Machine-learning estimates, not calculations

* HfO2(110) (Fm-3m)/MgTiO3(01-12) (R-3) interface: estimated r2SCAN+rVV10 interface separation energy 2.33 J/m2
* Mg2Si(110) (Fm-3m)/HfS3(001) (P21/m) interface: estimated r2SCAN+rVV10 interface separation energy 0.82 J/m2
* Ru(10-11) (P63/mmc)/TaB2(0001) (P6/mmm) interface: estimated r2SCAN+rVV10 interface separation energy 5.98 J/m2
* NdCd(100) (Pm-3m)/CoGa(110) (Pm-3m) interface: estimated r2SCAN+rVV10 interface separation energy 2.86 J/m2
* HfB2(10-11) (P6/mmm)/Hf2N2S(0001) (P-3m1) interface: estimated r2SCAN+rVV10 (remark: this method failed a lab check: work of separation) interface separation energy 2.04 J/m2
* TiB2(0001) (P6/mmm)/NdB6(111) (Pm-3m) interface: estimated r2SCAN+rVV10 interface separation energy 4.26 J/m2
* Dy(0001) (P63/mmc)/YGa2(0001) (P6/mmm) interface: estimated r2SCAN+rVV10 interface separation energy 2.71 J/m2
* AuSn4(110) (Ccce)/Hf(10-10) (P63/mmc) interface: estimated r2SCAN+rVV10 interface separation energy 2.88 J/m2
* TaP(103) (I41md)/CoGe2(201) (Cmce) interface: estimated r2SCAN+rVV10 interface separation energy 2.3 J/m2
* TiAl(101) on LaPO4(001) (monazite structure): estimated r2SCAN+rVV10 (remark: this method failed a lab check: a work of adhesion's change between two substrates) work of interfacial separation per unit area 1.15 J/m2
* Pnma PtGe(101) on P42/mnm TiO2(110): estimated r2SCAN+rVV10 (remark: this method failed a lab check: work of separation) interface separation energy 0.69 J/m2
* HfMo2(100) (Fd-3m)/HoS(100) (Fm-3m) interface: estimated r2SCAN+rVV10 interface separation energy 2.53 J/m2
* Im-3m Ta(110) on Pm-3m Ti3AlC(100): estimated r2SCAN+rVV10 interface separation energy 4.29 J/m2
* ScAl3(111) (Pm-3m)/CaSnF6(11-20) (R-3) interface: estimated r2SCAN+rVV10 (remark: this method failed a lab check: work of separation) interface separation energy 1.97 J/m2
* SrHg(110) (Pm-3m)/TiH2(112) (I4/mmm) interface: estimated r2SCAN+rVV10 interface separation energy 1.42 J/m2
* LaGa2(0001) (P6/mmm)/Cu3PSe4(010) (Pmn21) interface: estimated r2SCAN+rVV10 (remark: this method failed a lab check: work of separation) interface separation energy 2.74 J/m2